## Sn₂P₂O₅ (No. 156)
ML-r2SCAN+U results
shear modulus: 13.3 GPa

## Au(001) on top of LaInO₃(010)
ML-r2SCAN+rVV10 with HSE06 band edges results
Schottky barrier to the conduction band: 2.59 eV

## β-copper thiocyanate (No. 186)
ML-DFT-HSE06 results
electronic part of the relative permittivity (εel): 4.01

## Cr(110)–BiOCl monolayer interface
ML-r2SCAN+rVV10 results
unrelaxed W_sep: 1.52 J/m2

## Zr₂As₂Te (No. 164)
ML-DFT-HSE06 results
estimated E_gap: 0.00 eV

## MgZnGeO4 (C2221), (110) surface
an ML model of the study of adsorption in HSE06 (starting from r2SCAN's structures) results
OH adsorption energy (HSE06): 1.80 eV

## amorphous Si₀.₆₁Zr₀.₂₄Al₀.₁₅O₁.₉₂₅
ML-r2SCAN+rVV10 results
remark: a learned potential made the glass
density: 3.01 g/cm³

## TlBiS₂(0001) [R-3m]/ZrO₂(101) [P4₂/nmc]
ML-r2SCAN+rVV10 with HSE06 band edges results
valence band discontinuity ΔEv (positive if higher in TlBiS₂): 3.80 eV

## amorphous silicon lanthanum tantalum oxynitride (La/(Si+La+Ta) = 0.22, Ta/(Si+La+Ta) = 0.07, N/(N+O) = 0.4)
ML-DFT-HSE06 results
remark: a learned potential made the glass
estimated band gap Eg including band-tail states: 3.98 eV

## amorphous Mo45Ta29Y26 oxide
ML-r2SCAN with HSE06's shift results
remark: a learned potential made the glass; this method failed a lab check
estimated optical band gap (Tauc): 4.19 eV

## LaPtAu2 (Cmcm)
ML-PBEsol+SOC results
electron-phonon resistivity at 300 K: 31.7 μΩ-cm

## AlGaN₂(100) [Pmc2₁] [wurtzite (11-20)] contacted by Ta(110) [Im-3m], lattice match 3
ML-r2SCAN+rVV10 with HSE06 band edges results
remark: this method failed a lab check
Schottky barrier to the conduction band: 1.54 eV

## Sc9InCo4Ag4 (Cmmm)
ML-DFT-r2SCAN results
intraband plasma frequency: 3.40 eV

## In(101) on top of α-silicon nitride-type Si₃N₄(0001)
ML-r2SCAN+rVV10 results
remark: this method failed a lab check
work of separation: 0.99 J/m2

## tantalum metal (Ta) (No. 229), dilute Zn dopant
ML-DFT-r2SCAN results
enthalpy of solution from the pure element: 0.28 eV

## KV₄P₆Pt₈(010) surface (No. 35)
ML-DFT-r2SCAN results
surface energy per unit area: 0.76 J/m2

## amorphous Hf0.8Sc0.2O1.16As0.5 on monolayer MoSe2
ML-r2SCAN with hybrid band edges results
remark: a learned potential made the glass; this method failed a lab check
conduction band discontinuity ΔEc (positive if higher in Hf₀.₈Sc₀.₂O₁.₁₆As₀.₅): 1.48 eV

## Zn₈Cd₃NiSe₉S₃ (No. 36), Fe_Cd, in the growth that favours it most
ML-r2SCAN with HSE06 band edges results
remark: further charges may be stable
defect formation energy E^f for a mid-gap Fermi level: 0.23 eV

## B₃H₆NaO₇P (No. 2)
ML-DFT-HSE06 results
estimated E_gap: 7.33 eV

## PdSnGe (C2/m)
ML-DFT-r2SCAN results
remark: without LO-TO splitting
maximum zone-center phonon frequency (no LO-TO splitting): 207 cm^-1

## La2BeSb4 (P-4m2)
ML-r2SCAN+rVV10 results
E_f: -0.89 eV/atom

## GaN–a-Zr₀.₇Sr₀.₃O₁.₇ interface
ML-r2SCAN with hybrid band edges results
remark: a learned potential made the glass; this method failed a lab check
conduction band discontinuity ΔEc (positive if higher in Zr₀.₇Sr₀.₃O₁.₇): 1.73 eV

## amorphous Sn₀.₄₈Al₀.₂₇Zr₀.₂₅O₁.₈₆₅
ML-r2SCAN+rVV10 results
remark: a learned potential made the glass
density: 5.58 g/cm³

## amorphous La₀.₇₄Si₀.₁₆Ge₀.₁O₁.₆₃
ML-r2SCAN+rVV10 results
remark: a learned potential made the glass
modulus of elasticity in tension: 79 GPa

## crystalline Nb₃Ru on top of a-SiO₂
ML-DFT-r2SCAN results
remark: a learned potential made the glass; this method failed a lab check
effective work function: 4.06 eV

## monolayer HfSe2 on Re(10-10)
ML-r2SCAN+rVV10 with HSE06 band edges results
remark: this method failed a lab check
Schottky barrier to the conduction band: 0.34 eV

## Pb3Cu8ZnO8 (C2)
ML-r2SCAN+U and HSE06 results
static dielectric constant ε0: 12.6

## V₂Fe₅ (No. 139)
ML-DFT-r2SCAN results
intraband plasma frequency: 4.02 eV

## Ga₃AsO₆F₂ (No. 163)
ML-rev-vdW-DF2 results
estimated E_gap: 2.24 eV

## amorphous Ga₀.₄Si₀.₄Hf₀.₂O₁.₈
ML-r2SCAN+rVV10 results
remark: a learned potential made the glass
energy of formation ΔEf: -2.74 eV/atom

## AgRhS₂ (No. 160), one rhodium and one silver atom with their lattice sites swapped, charge: 0
ML-r2SCAN+rVV10 results
site-exchange energy for two neighboring atoms: 1.92 eV

## FeAlTeO6 (P-31c), at 300 K
ML-DFT-r2SCAN results
lattice thermal conductivity without isotope scattering: 11.6 W/mK